Neural-network predictions (not calculations).

ML-r2SCAN run on Ga (Fm-3m), dilute S solute finished: dissolution energy from the elemental solute = 0.6 eV